Approximate values from a learned model for possibly hypothetical materials (not first-principles results):

an ML model of the study of adsorption in HSE06+D4 (starting from r²SCAN's structures) predicts that the orthorhombic SmNdS₃(210) surface [Pnma] has an adsorption energy of CO by HSE06+D4 of -0.54 eV.
ML-DFT-PBEsol gives hexagonal V₄InGaC₂ [P6̄m2] a phonon-limited resistivity at 300 K of 24.8 μΩ cm.
ML-r²SCAN+rVV10 gives the cubic Rb₄Ge₃Pb₄Se₁₀(110) surface [I2₁3] a surface energy of 0.34 J/m2.
ML-DFT-r2SCAN gives the monoclinic Li₅PtO₅(112̄) surface [C2/m] a surface energy of 0.79 J/m2.